formula & space group & system & theory & remark & result \\
\hline
InBO(PO$_{4}$) & No. 2 & at a temperature of 300 K & ML-r2SCAN+U & - & 50% thermal conductivity accumulation frequency 58.9 cm^-1 \\
monoclinic RuMgLaSrO6 & Pc & - & ML-DFT-r2SCAN & - & highest lattice vibrational frequency 742 cm^-1 \\
YGa$_{2}$Cl$_{5}$ & No. 33 & - & ML-r2SCAN+rVV10 & - & electron DOS mass m$_{de}$ 2.8 m₀ \\
Ti$_{2}$Pd$_{2}$SbAs & No. 6 & - & ML-r2SCAN shifted to the HSE06 gap & - & linear absorption coefficient (direct transitions, 589 nm) 51.6 per μm \\
Te$_{4}$O$_{10}$(PO$_{4}$) & No. 19 & - & ML-r2SCAN+U & - & λ × ρ$_{0}$ 109 ×10⁻¹⁶ Ω m² \\
strontium chromate (SrCrO$_{4}$) & No. 88 & $\mathrm{V_{O}}$ center, under the most favorable growth conditions for the defect & ML-r2SCAN with HSE06 band edges & further charges may be stable & defect formation energy at the valence band maximum (q = 0) 1.71 eV \\
Co3Fe2Si3O12 & Ia-3d & - & ML-r2SCAN+U & - & maximum local magnetic moment 4.1 μB \\
Rb2B2H3BrO5 & P21/c & - & ML-DFT-r2SCAN & - & phonon free energy at 200 K 120.1 meV atom⁻¹ \\